Task: estimate the ML-r2SCAN+rVV10 result for the Cu(111)/TiSi(210) (FeB type) interface (remark: this method failed a lab check).
Answer: interfacial cleavage energy 3.00 J m⁻²

Q: What does ML-r2SCAN+rVV10 give for the CuZn(110)/KTaO₃(110) (cubic perovskite type) interface (remark: this method failed a lab check)?
A: The interfacial cleavage energy is 0.73 J m⁻².

Task: estimate the ML-r2SCAN+rVV10 result for the Rh(111)/Al-terminated Ta₂AlC(0001) (211 MAX type) interface (remark: this method failed a lab check).
Answer: interfacial cleavage energy 5.17 J m⁻²

Task: estimate the ML-r2SCAN+rVV10 result for the Sb(0001)/SnO₂(101) (rutile type) interface (remark: this method failed a lab check).
Answer: interfacial cleavage energy 0.62 J m⁻²

Task: estimate the ML-r2SCAN+rVV10 result for the Ag(001)/InTaO₄(1̄11) (wolframite type) interface (remark: this method failed a lab check).
Answer: interfacial cleavage energy 0.89 J m⁻²

Task: estimate the ML-r2SCAN+rVV10 result for the Cu₃Au(111)/Ti-terminated Ti₅Si₃(0001) (Mn5Si3 type) interface (remark: this method failed a lab check).
Answer: interfacial cleavage energy 3.11 J m⁻²

Q: What does ML-r2SCAN+rVV10 give for the Au(001)/K-terminated KMgF₃(001) (cubic perovskite type) interface (remark: this method failed a lab check)?
A: The interfacial cleavage energy is 0.35 J m⁻².

Q: What does ML-r2SCAN+rVV10 give for the AgMg(110)/SiC(101̄0) (4H structure) interface (remark: this method failed a lab check)?
A: The interfacial cleavage energy is 2.34 J m⁻².

Q: What does ML-r2SCAN+rVV10 give for the Ag(001)/TaSi₂(101̄1) (C40 type) interface (remark: this method failed a lab check)?
A: The interfacial cleavage energy is 2.26 J m⁻².

Q: What does ML-r2SCAN+rVV10 give for the Co(0001)/WSi-terminated W₅Si₃(110) (W5Si3 type) interface (remark: this method failed a lab check)?
A: The interfacial cleavage energy is 4.61 J m⁻².

Task: estimate the ML-r2SCAN+rVV10 result for the TiAl(101)/LaScO₃(100) (orthorhombic perovskite type) interface (remark: this method failed a lab check).
Answer: interfacial cleavage energy 1.77 J m⁻²

Task: estimate the ML-r2SCAN+rVV10 result for Rh(001) on Ga2O3(010) (β-gallia structure) (remark: this method failed a lab check).
Answer: interfacial cleavage energy 2.36 J m⁻²

Q: What does ML-r2SCAN+rVV10 give for the Ir(001)/NbC(001) (rock salt type) interface (remark: this method failed a lab check)?
A: The interfacial cleavage energy is 4.00 J m⁻².

Task: estimate the ML-r2SCAN+rVV10 result for Ru(0001) on N-ended Ta2N(−12−11) (ε-Fe2N structure) (remark: this method failed a lab check).
Answer: interfacial cleavage energy 4.18 J m⁻²

Q: What does ML-r2SCAN+rVV10 give for the Zr(0001)/Ti-terminated Ti₂AlN(0001) (211 MAX type) interface (remark: this method failed a lab check)?
A: The interfacial cleavage energy is 4.19 J m⁻².

Q: What does ML-r2SCAN+rVV10 give for the Ag(001)/KBr(001) (rock salt type) interface (remark: this method failed a lab check)?
A: The interfacial cleavage energy is 0.39 J m⁻².